Machine-learning estimates, not calculations

Task: estimate the ML-estimated r²SCAN+rVV10 result for Pnma SrCO3 (101) on top of Fm-3m KBr (100).
Answer: work of separation 0.28 J/m²

Q: What does ML-estimated r²SCAN+rVV10 give for P-3m1 Co2AlSi2 (0001) on top of Pnma GeSe (100) (remark: this method failed a lab check: work of separation)?
A: The work of separation is 0.63 J/m².

Q: What does ML-estimated r²SCAN+rVV10 give for P63/mmc NiSb (10-11) on top of Fd-3m ZnCr2O4 (100) (remark: this method failed a lab check: work of separation)?
A: The work of separation is 1.72 J/m².

Q: What does ML-estimated r²SCAN+rVV10 give for Cmcm Nb2B3 (010) on top of P63/mmc NiAs (10-11)?
A: The work of separation is 4.14 J/m².

Q: What does ML-estimated r²SCAN+rVV10 give for C2/m CuAl (10-1) on top of Pm-3m TaIr3 (100)?
A: The work of separation is 5.31 J/m².

Q: What does ML-estimated r²SCAN+rVV10 give for P63/mmc NiAs (10-11) on top of P63/mmc MoTe2 (0001) (remark: this method failed a lab check: work of separation)?
A: The work of separation is 0.82 J/m².

Task: estimate the ML-estimated r²SCAN+rVV10 result for Fm-3m Al(100) on P42/mnm ZnF2(101) (remark: this method failed a lab check: work of separation).
Answer: work of separation 1.12 J/m²

Q: What does ML-estimated r²SCAN+rVV10 give for P4/mmm MnIr(110) on Cmcm NbB(111)?
A: The work of separation is 4.53 J/m².